Formula, Symmetry, System, Functional, Result
PrAg8In4, I4/mmm, (103) slab, ML-RPBE, adsorption energy of O by RPBE -0.32 eV
Au15P4, I-43d, (110) surface, ML-RPBE, adsorption energy of CO by RPBE -0.42 eV
CoGeO4, Cmmm, (131) surface, ML-RPBE, adsorption energy of N by RPBE 2.12 eV
MnBeSe2, I-42d, (110) slab, ML-RPBE, adsorption energy of H by RPBE 1.30 eV
MgZrAu, P6_3/mmc, (10-10) slab, an ML model of the study of adsorption in HSE06+D4 (starting from r2SCAN's structures), adsorption energy of NH3 by HSE06+D4 -1.18 eV
VCrFeGe, P-1, (11-1) slab, ML-RPBE, adsorption energy of H by RPBE -0.71 eV
BiAuPd2S4, P4_2/mmc, (001) slab, ML-RPBE, adsorption energy of CO by RPBE -0.30 eV
ZrAsSe, Immm, (010) slab, ML-RPBE, adsorption energy of CO by RPBE -0.52 eV
Yb2ZnS4, Pnma, (110) surface, ML-RPBE, adsorption energy of C by RPBE 4.02 eV
CuFeO2, I-4m2, (116) slab, "ML-BEEF-vdW, on RPBE's structures", adsorption energy of N by BEEF-vdW 1.67 eV
Sr4Hf3O10, P2_1/c, (010) slab, ML-RPBE, adsorption energy of H by RPBE 0.77 eV
Ag3Zn4Ga2, P3m1, (11-20) surface, an ML model of the study of adsorption in HSE06 (starting from r2SCAN's structures), adsorption energy of OH by HSE06 -0.06 eV
CaPd5Si2, Immm, (015) slab, ML-RPBE, adsorption energy of S by RPBE -1.46 eV
CdPd2Te6, R-3, (10-17) slab, ML-DFT-r2SCAN, adsorption energy of F by r2SCAN 0.20 eV
MnGeO, Cm, (001) slab, an ML model of the study of adsorption in HSE06 (starting from r2SCAN+rVV10's structures), adsorption energy of CO by HSE06 -0.30 eV
Be3Co6Se7S4, R-3m, (0001) slab, ML-RPBE, adsorption energy of H by RPBE -0.10 eV
ordered Ta1.75Nb0.25W, Immm, (013) slab, ML-RPBE, adsorption energy of O by RPBE -2.32 eV
Y6Zn5Sn, Cmmm, (151) slab, ML-DFT-r2SCAN, adsorption energy of CH3 by r2SCAN -0.11 eV
CrTe5, P-1, (1-10) slab, ML-RPBE, adsorption energy of S by RPBE 0.59 eV
CaGa4O9, P2/c, (111) slab, ML-RPBE, adsorption energy of O by RPBE 2.32 eV
Sm2PdIn, Fm-3m, (110) slab, ML-RPBE, adsorption energy of CO by RPBE -1.12 eV
Th7Al7ZnCu32, F-43m, (111) surface, an ML model of the study of adsorption in HSE06+D4 (starting from r2SCAN's structures), adsorption energy of S by HSE06+D4 -2.90 eV
Co2MnGe, Pmn21, (110) surface, ML-DFT-r2SCAN, adsorption energy of OOH by r2SCAN 2.78 eV
Zn2P, P2_1/m, (011) slab, ML-RPBE, adsorption energy of N by RPBE 1.06 eV